1. Ga4B6O15 (space group R3), point defect Pd_Ga: ML-r2SCAN with HSE06 band edges (remark: further charges may be stable) E(0/+1) - E_VBM 2.09 eV
2. CsTaS3 (space group Pnma), point defect F_S: ML-r2SCAN with HSE06 band edges (remark: further charges may be stable) E(0/+1) - E_VBM 1.77 eV
3. GaAl3N4 (space group Pm), point defect Cr_Al: ML-DD-RSH-CAM (remark: further charges may be stable) E(0/+1) - E_VBM 2.37 eV
4. GaP2O6F (space group C2/c), point defect V_O: ML-r2SCAN with HSE06 band edges (remark: further charges may be stable) E(0/+1) - E_VBM 2.41 eV
5. C20H32O2Si4 (space group P-1), H vacancy: ML-r2SCAN+rVV10 with HSE06 band edges (remark: further charges may be stable) E(0/+1) - E_VBM 1.24 eV
6. MgZnS2 (space group P-4m2), Ga on Zn's site: ML-HSE06 (remark: further charges may be stable) E(0/+1) - E_VBM 3.56 eV
7. Rb2MoO4 (space group C2/m), Sr on Rb's site: ML-HSE06 (remark: further charges may be stable) E(0/+1) - E_VBM 4.99 eV
8. YN (yttrium mononitride) (space group Fm-3m), point defect C_N: ML-HSE06 (remark: further charges may be stable) E(0/+1) - E_VBM 0.27 eV
9. Mg2Si (space group Fm-3m), P on Si's site: ML-DD-RSH-CAM (remark: further charges may be stable) E(0/+1) - E_VBM 0.55 eV
10. Ca6HfO8 (space group Fm-3m), point defect Nb_Hf: ML-HSE06 (remark: further charges may be stable) E(0/+1) - E_VBM 4.35 eV
11. SrCaYRuO6 (space group P21), point defect V_Sr: ML-r2SCAN with HSE06 band edges (remark: further charges may be stable) E(0/+1) - E_VBM 0.77 eV
12. IrSi29N40 (space group P1), point defect V_N: ML-HSE06 (remark: further charges may be stable) E(0/+1) - E_VBM 1.37 eV
13. Li8TaNb7O24 (space group R3), point defect V_O: ML-DD-RSH-CAM (remark: further charges may be stable) E(0/+1) - E_VBM 5.34 eV
14. LaNb3O9 (space group C2), point defect V_O: ML-HSE06 (remark: further charges may be stable) E(0/+1) - E_VBM 3.64 eV
15. Al2(CN2)3 (space group R-3c), point defect Si_N: ML-r2SCAN with HSE06 band edges (remark: further charges may be stable) E(0/+1) - E_VBM 2.63 eV
16. Mg2ZnS3 (space group Cc), F on S's site: ML-r2SCAN with HSE06 band edges (remark: further charges may be stable) E(0/+1) - E_VBM 3.20 eV
17. SrH2 (strontium dihydride) (space group Pnma), point defect V_H: ML-DD-RSH-CAM (remark: further charges may be stable) E(0/+1) - E_VBM 3.61 eV
18. CaSc2O4 (calcium scandium oxide) (space group Fd-3m), point defect Ca_Sc: ML-HSE06 (remark: further charges may be stable) E(0/+1) - E_VBM 0.27 eV
19. Y3GaS6 (space group Cmc21), point defect S_i: ML-r2SCAN with HSE06 band edges (remark: further charges may be stable) E(0/+1) - E_VBM 0.66 eV
20. Ag3NbTe4 (space group P-43m), interstitial Nb: ML-r2SCAN+rVV10 with HSE06 band edges (remark: further charges may be stable) E(0/+1) - E_VBM 0.92 eV
21. Cu2InGaS4 (space group I-4), point defect Sn_In: ML-HSE06 (remark: further charges may be stable) E(0/+1) - E_VBM 1.33 eV
22. Fr15Mg7H29 (space group P-3), point defect H_i: ML-HSE06 (remark: further charges may be stable) E(0/+1) - E_VBM 2.29 eV
23. GeS2 (space group Fdd2), F on S's site: ML-r2SCAN+rVV10 with HSE06 band edges (remark: further charges may be stable) E(0/+1) - E_VBM 1.78 eV
24. C4H5AgCl2 (space group P21/c), point defect V_H: ML-DD-RSH-CAM (remark: further charges may be stable) E(0/+1) - E_VBM 1.80 eV
25. V2WO8 (space group Cm), point defect Ca_O: ML-r2SCAN with HSE06 band edges (remark: further charges may be stable) E(0/+1) - E_VBM 2.52 eV
26. Ca5Sn2As6 (space group Pbam), point defect Sb_Sn: ML-DD-RSH-CAM (remark: further charges may be stable) E(0/+1) - E_VBM 0.62 eV
27. GeSe2 (germanium(IV) selenide) (space group P21/c), point defect Sb_Ge: ML-r2SCAN+rVV10 with HSE06 band edges (remark: further charges may be stable) E(0/+1) - E_VBM 1.12 eV
28. CdScON (space group Pca21), In on Cd's site: ML-HSE06 (remark: further charges may be stable) E(0/+1) - E_VBM 2.26 eV
29. C5H8F4N2O (space group C2/c), point defect S_F: ML-HSE06 (remark: further charges may be stable) E(0/+1) - E_VBM 2.09 eV
30. Be2SnGeAs4 (space group I-4), point defect Al_Be: ML-r2SCAN with HSE06 band edges (remark: further charges may be stable) E(0/+1) - E_VBM 1.17 eV
31. Cd4TeSe2S (space group I-42m), N on Te's site: ML-HSE06 (remark: further charges may be stable) E(0/+1) - E_VBM 0.01 eV
32. Hg7ZnTe8 (space group R-3c), point defect Al_Zn: ML-r2SCAN+rVV10 with HSE06 band edges (remark: further charges may be stable) E(0/+1) - E_VBM 0.46 eV